# Values estimated by a neural network for real and hypothetical materials

Q: What does ML-r²SCAN give for cubic La₂AlO₄ (space group No. 227)?
A: The shear elastic modulus is 48 GPa.

Q: What does an ML model of the study of adsorption in HSE06 (starting from r2SCAN's structures) give for the (102) surface plane of tetragonal GeOSe (space group No. 81)?
A: The H adsorption energy (HSE06) is -0.4 eV.

Q: What does ML-r2SCAN+rVV10 give for monoclinic Nd₃Cr₇Cu₁₄Te₃₂ (space group No. 11)?
A: The plasma energy is 1.6 eV.

Q: What does ML-r²SCAN give for the (001) surface plane of monoclinic CsBiMgSe₃ (space group No. 11)?
A: The specific surface energy is 0.2 J m⁻².